Approximate values: calculated results with some random noise added.

Approximate HSE06 hybrid DFT metastable trap depth E_c − E_t (-4/-3) for Zn on In's site next to a vacancy of In in bixbyite In2O3 (Ia-3) (remark: Zn_In–v_In(-4) may not be converged): about -0.10 eV.
The 3D migration barrier obtained with approximate r2SCAN meta-GGA for Si_i diffusion in zinc sulfide (F-43m, zinc-blende, charge state +4) (remark: In r2SCAN a form with the displaced host atom further from the guest, or the host further rearranged, lies up to 0.5 eV below the lowest compact form) is about 2.33 eV.
We report the approximate r²SCAN (VASP) GB segregation energy E_seg per defect for the Co Σ27(115) GB with Si segregated to the small-volume substitutional site as -0.44 eV.
Approximate r²SCAN+rVV10 with HSE06 band edges predicts the conduction band offset ΔE_c (positive if lower in HfSSe) for 1L-PtSeTe/1L-HfSSe (remark: unreliable, as it has next to no gap) to be about 0.9 eV.
The ΔG_seg (bulk → GB) that approximate r2SCAN meta-GGA assigns to Co with Au in solid solution (550 K) is about -0.79 eV.
The approximate HSE06 + SOC result for the dopant segregation energy referenced to the bulk of As for Si in the film (site 22, with 5 Ti and 2 Si as neighbours) at a contact of amorphous Ti0.50Si0.50 on Si, wide sample 6 is -0.7 eV.
